compound  space group  case  theory  remark  result
melt-quenched amorphous (SiO2)0.583(Y2O3)0.19(MgO)0.226  -  -  ML-HSE06  a learned potential made the glass  predicted gap with tail states 5.6 eV
Sr6CaSn(BO3)6  R-3  -  ML-r2SCANh  -  static dielectric constant 10
triclinic Tl4CeS4  P-1, No. 2  -  ML-r2SCAN+rVV10  -  mean electron effective mass 31 electron masses
triclinic Mn14H26Cu2N4O10  P-1, No. 2  -  ML-r2SCAN+rVV10  -  hole mass 8 m_e
monoclinic VCr7CoSi8  P21, No. 4  -  ML-r²SCAN  -  bulk modulus 184 GPa
tetragonal Fe5Al2Si  I4/mmm, No. 139  -  ML-r²SCAN  -  mean linear thermal expansion at 300 K 11 ppm/K
film of Al3Sc(111) on Sr-terminated SrSnO3(010)  -  -  ML-r2SCAN+rVV10 with HSE06 band edges  -  electron barrier -0.1 eV
PtW deposited on ZrO2  -  -  ML-r²SCAN  a learned potential made the glass  unrelaxed work of separation 2.5 J/m²
melt-quenched amorphous Ge5Si9Te54Se32  -  -  ML-r2SCAN+D3  a learned potential made the glass  formation energy 0.0 eV/atom
tetragonal Cu2NiPS4  I-4, No. 82  point defect V_Cu, under the most favorable growth conditions for the defect  ML-r2SCAN+rVV10 with HSE06 band edges  further charges may be stable  formation energy with Fermi level in mid gap 0.0 eV
orthorhombic ordered InTe0.75Se0.25(110) slab  Pmn21, No. 31  -  ML-r2SCAN+rVV10  -  surface energy 0.3 J/m²
monoclinic NiTeO4  P21/c, No. 14  -  ML-HSE06  -  electronic permittivity 4.3
melt-quenched amorphous (Ga2O3)0.449(Al2O3)0.246(MgO)0.305  -  -  ML-r²SCAN  a learned potential made the glass  formation energy -2.6 eV/atom
rhombohedral HgGa4Sb4Te  R3m, No. 160  point defect Cu_i  an ML model of the study of a defect (r2SCAN, against HSE06's band edges)  further charges may be stable  defect's formation energy in mid-gap, under the growth that favours it 1.1 eV
monoclinic RbLuGeSe3  P21/m, No. 11  -  ML-r2SCAN+rVV10  -  mean electron effective mass 0.4 electron masses
monoclinic Rb2BaPb2S4(001) slab  C2/m, No. 12  -  ML-r2SCAN+rVV10  -  surface energy 0.3 J/m²